This document contains no calculations or measurements, only machine-learned estimates of what each named method would give. Some random noise has been added.

ML-predicted HSE predicts the defect-pair binding energy (all species neutral, positive for attraction) for a pair of adjacent defects in single-layer WSe2 comprising the Mo_W substitutional defect and an added niobium atom on top of the layer to be 1.71 eV.
The ML-predicted HSE binding energy Eb (energy cost of separating the pair) for neutral defects for a C vacancy paired with Nb at the Si position in 4H-silicon carbide (P63mc, no. 186) is 2.6 eV.
The ML-predicted HSE value of the binding energy for neutral pair from neutral constituents (energy released on pairing) for H on O's site next to Mn on Zr's site in ZrSiO4 (I41/amd) is 1.5 eV.
The short answer is that the ML-predicted HSE complex binding energy (neutral pair from neutral constituents, energy released on pairing) for the Zr–Sb complex (Zr$_{i}$–Sb$_{S}$) in 2H-MoS$_2$ (P6$_3$/mmc, No. 194) is about 1.2 eV.
ML-predicted HSE pairing energy for neutral pair from neutral constituents (isolated defects minus complex) for a pair made of a W-site vacancy and a Ni-for-W substitution in 2H-WS2: about 0.58 eV.
For a system consisting of a vacancy of Al next to Li on Al's site in zinc-blende AlAs (F-43m), the ML-predicted HSE complex binding energy (isolated defects minus complex) for neutral pair from neutral constituents is 1.1 eV.
Property: pair binding energy (neutral pair from neutral constituents, isolated defects minus complex); system: the Cl–S complex (Cl_i–S_F) in cubic calcium fluoride; ML-predicted HSE value: 2.48 eV.
Note that the ML-predicted HSE binding energy (positive if they attract) (between neutral defects) for the Cr_{i}–Ba_{Cd} pair in CdTe is 0.5 eV.
ML-predicted HSE puts the Eb (positive means attraction) for neutral defects for Alᵢ–Bi_As in zinc blende GaAs at 0.1 eV.
The ML-predicted HSE prediction for the pairing energy (neutral defects, positive if bound) of the S–Au complex (S_i–Au_Ga) in beta-gallia is 2.1 eV.
Within the ML-predicted HSE approximation, the binding energy of the complex (neutral pair from neutral constituents, energy cost of separating the pair) for Sc on Sn's site next to W on Sn's site in alpha-SnO (P4/nmm) takes the value 0.1 eV.
For a P–Si defect pair (P(As)–Si(As)) in GaAs, the association energy (neutral defects, positive means attraction) expected from ML-predicted HSE is about 0.67 eV.
